Machine-learning estimates, not calculations

Calculations on the Re–Mg complex (Re_{Ga}–Mg_{Ga}) in wurtzite GaN (P6₃mc) with estimated HSE06 (remark: shallow levels aren't counted) yield an ε(2+/1+) − Ev of 1.1 eV.
With ML-predicted HSE06, we obtain for the Mn–Ca complex (Mnᵢ–Ca_{Zr}) in monoclinic ordered Hf₀.₅Zr₀.₅O₂ (Pc) (ordered alloy structure) (remark: shallow levels aren't counted) an ε(1+/0) − Ev of 2.55 eV.
Calculations on F on O's site next to Lu on Hf's site in HfO2 (Pca21) with surrogate HSE06 (remark: shallow levels aren't counted) yield an ε(1+/0) − Ev of 0.4 eV.
Calculations on a vacancy of In next to interstitial N in zinc-blende InP (F-43m) with estimated HSE06 (remark: shallow levels aren't counted) yield an ε(1+/0) − Ev of 0.31 eV.